Estimated by a model fitted to DFT

compound	functional	remark	work of separation [J/m²]
TiAl3(001) deposited on LaSb(100)	ML-estimated r²SCAN+rVV10	-	1.65
Ta2Si(101) deposited on CaS(100)	ML-estimated r²SCAN+rVV10	this method failed a lab check: work of separation	1.34